Estimated by a model fitted to DFT

| compound | space group | system | method | result |
|---|---|---|---|---|
| NiSi2 | Fm-3m | Fe on the Ni site paired with a Ni vacancy, fluorite-type | surrogate r2SCAN | migration enthalpy 3.59 eV |
| In2O3 | Ia-3 | Se in interstitial configuration [-2], bixbyite | ML-r2SCAN | hopping barrier for long-range diffusion 1.8 eV |